Estimates for ideal, clean interfaces

{"formula": "Pm-3m ScPd3(100) on Fd-3m NdPt2(110)", "xc": "estimated r²SCAN+rVV10", "ideal work of separation [J/m²]": 3.31}
{"formula": "Ho(10-10) on Hf₂Ge(112)", "xc": "estimated r²SCAN+rVV10", "ideal work of separation [J/m²]": 3.09}
{"formula": "Ti₈C₅(0001) on TiB₂(0001)", "xc": "estimated r²SCAN+rVV10", "ideal work of separation [J/m²]": 8.49}
{"formula": "P6/mmm SrPd5(0001) on P63/mmc MoTe2(0001)", "xc": "estimated r²SCAN+rVV10", "remark": "this method failed a lab check: work of separation", "ideal work of separation [J/m²]": 1.58}
{"formula": "CaAg(001) on Co₂AlSi₂(0001)", "xc": "estimated r²SCAN+rVV10", "ideal work of separation [J/m²]": 2.27}
{"formula": "TiGe₂(001) on RhSi(111)", "xc": "estimated r²SCAN+rVV10", "ideal work of separation [J/m²]": 3.3}
{"formula": "In(001) on Gd₂BiO₂(001)", "xc": "estimated r²SCAN+rVV10", "ideal work of separation [J/m²]": 1.73}
{"formula": "Ba₂Nb₅O₉(001) on FeNi₃(111)", "xc": "estimated r²SCAN+rVV10", "ideal work of separation [J/m²]": 2}
{"formula": "P4/mmm FePt(101) on Pm-3m TbHg(111)", "xc": "estimated r²SCAN+rVV10", "ideal work of separation [J/m²]": 3.09}
{"formula": "P4/mmm MnPt(110) on Fddd BaAu2P4(001)", "xc": "estimated r²SCAN+rVV10", "remark": "this method failed a lab check: work of separation", "ideal work of separation [J/m²]": 2.24}
{"formula": "Ti₃AlC(100) on TaN(10-10) (P-6m2)", "xc": "estimated r²SCAN+rVV10", "ideal work of separation [J/m²]": 4.2}
{"formula": "TiSe₂(0001) on Ta₂Ni(110)", "xc": "estimated r²SCAN+rVV10", "ideal work of separation [J/m²]": 2.5}